amorphous Si65B21Y14 oxide by ML-r2SCAN (remark: a learned potential made the glass) -> static k value 5.33
amorphous Al79Hf17Zr4 oxide by ML-r2SCAN (remark: a learned potential made the glass) -> static k value 10.9
amorphous Al79Sr16K5 oxide by ML-r2SCAN (remark: a learned potential made the glass) -> static k value 8.8
amorphous indium-tellurium-selenium (23 at.% In, 36 at.% Te and 41 at.% Se) by ML-r2SCAN (remark: a learned potential made the glass) -> static k value 25.6
amorphous Ti47Si35Zr18 oxide by ML-r2SCAN (remark: a learned potential made the glass) -> static k value 13.9
amorphous Si20.1B17.1O56.5N6.3 by ML-r2SCAN (remark: a learned potential made the glass) -> static k value 3.85
amorphous Ti52N42Y6 oxide by ML-r2SCAN (remark: a learned potential made the glass) -> static k value 19.3
amorphous Sn35Ge32W21Zn12 oxide by ML-r2SCAN (remark: a learned potential made the glass) -> static k value 10.9
amorphous Ge44Al15Te41 by ML-r2SCAN (remark: a learned potential made the glass) -> static k value 21.3
amorphous Sr-Al-Ga-O (cation ratio Sr:Al:Ga = 54:26:20) by ML-r2SCAN (remark: a learned potential made the glass) -> static k value 11.6
amorphous Nb-Hf-Ti-Zr-O (cation ratio Nb:Hf:Ti:Zr = 35:24:24:17) by ML-r2SCAN (remark: a learned potential made the glass) -> static k value 23.1
amorphous B41Fe25Zr24Si10 oxide by ML-r2SCAN (remark: a learned potential made the glass) -> static k value 9.9